Estimates from a network trained on simulations (not simulated directly).

Q: What does ML-r2SCAN give for Al3Ni12P2Pd3C4 (space group R-3m)?
A: The volume-normalized absorption cross section of a small nanosphere in water (700–1350 nm) is 5.87 μm²/μm³.

Task: estimate the ML-r2SCAN result for ordered CuAlSe1.5S0.5 (space group C2, no. 5) (at a temperature of 300 K).
Answer: 100 × κC/(κP + κC) 2.1

Task: estimate the ML-r²SCAN+rVV10 shifted to the HSE06 gap result for AgB3H12N6 (space group P-1, no. 2).
Answer: 589 nm refractive index 1.70

Q: What does ML-HSE06 give for Ba7SnTa32O88 (space group P312, no. 149)?
A: The index of refraction is 2.02.

Q: What does ML-r2SCAN give for Sc3Al3C2S5 (space group P63/mmc, no. 194)?
A: The m* (hole polaron) is 0.95 m₀.

Task: estimate the ML-r2SCAN result for Y2TiCo16 (space group R3m).
Answer: reflectance at 650 nm 60.5 %

Q: What does ML-r2SCAN give for VPtPdCu (space group F-43m, no. 216)?
A: The Fermi-level density of states is 0.66 per eV per atom.

Task: estimate the ML-revTPSS result for CaAlC2 (space group P-31m).
Answer: Fermi-level density of states 0.292 per eV per atom